The numbers that follow are not calculations or measurements: all are machine-learned estimates of what the specified method would give. Some random noise has been added.

We consider the Ru_i defect at the interface between Eu and Si(100) (remark: an idealized interface), for which the surrogate r²SCAN solute segregation energy (energy with the dopant at its preferred interface site less that with it in the semiconductor) is -5.3 eV.
According to surrogate HSE06, the binding energy E_b (positive = bound) for neutral defects for the scandium-lithium pair (Sc_{i}–Li_{Ge}) in zinc-blende SiGe (alloy in an ordered configuration) equals 2.97 eV.
Here the binding energy (positive if they attract) (between neutral defects) for a La-on-Si substitution next to a Na-on-Si substitution (LaSi–NaSi) in 4H-silicon carbide is given by surrogate HSE06 as 0.1 eV.
Question: For Sr on La's site next to interstitial Mn in rhombohedral LaAlO3 (R-3c), what is the binding energy of the complex (isolated defects minus complex) for neutral pair from neutral constituents in surrogate HSE06? Answer: about 4.1 eV.
Surrogate r²SCAN puts the interface segregation energy (lowest-energy interface site minus semiconductor bulk site) for an interface between BaGe₆ and Si(100) containing B on a host lattice site (remark: an idealized interface) at about -0.8 eV.
The surrogate HSE06 value of the binding energy (energy cost of separating the pair) for neutral pair from neutral constituents for the zinc-bismuth pair (Zn<sub>i</sub>–Bi<sub>O</sub>) in alpha-quartz silicon(IV) oxide is about 3.7 eV.
Applied to a single Mo vacancy and the V_Mo defect on neighbouring sites in monolayer MoTe₂, surrogate HSE06 gives the pair binding energy (energy of the isolated neutral defects minus that of the neutral pair) as about 1.7 eV.
The table lists the surrogate r²SCAN relaxed work of separation (cost per unit area of detaching the film, with the impurity on the more favourable face) for ZnGa₂O₄(001) (spinel type) coated with CuPd(110), with Cr at 0.75 monolayer coverage at the boundary (remark: not checked against measurements) as 2.3 J m-2.
We report the surrogate HSE06 pair binding energy (energy released on pairing) for neutral defects for the Te_N–Hᵢ complex in wurtzite aluminium nitride as about 0.5 eV.
The surrogate HSE06 number for the pairing energy for neutral pair from neutral constituents (positive if bound) of the complex formed by P substituting for Al and the Hf interstitial (P(Al)–Hf(i)) in rhombohedral lanthanum aluminate (#167) is about 2.20 eV.
Entry for substitutional Se neighboring substitutional Hf in diamond cubic Si (Fd-3m): surrogate HSE06 binding energy Eb (> 0 is attractive) for neutral defects = 1.36 eV.
For the interface between Fe(110) and RuSi(110) (caesium chloride type) containing Cl at an areal density of 11.1 nm^-2 (remark: not checked against measurements), the relaxed separation work (lower of the values for leaving the impurity on the film or on the substrate) at the surrogate r²SCAN level of theory is 0.3 J m-2.
Evaluating the interstitial detachment energy (cost of moving the added interstitial far from the cluster, all species neutral) for the Ti interstitial bound to a dopant-vacancy complex of composition As4V in diamond cubic Si (Fd-3m) with surrogate HSE06 gives 1.4 eV.
